Calculated results with some random noise added

{"formula": "SiO2", "sg": "P3221", "case": "diffusing Ar interstitials in the 0 charge state, α-quartz", "xc": "approximate r2SCAN", "migration barrier (along [0 0 1]) [eV]": 0.01}
{"formula": "bixbyite In2O3", "case": "nearest-neighbor pair of tin replacing an indium atom and a silicon atom occupying an indium site", "xc": "approximate HSE06", "binding energy with pair and constituents neutral [eV]": -0.85}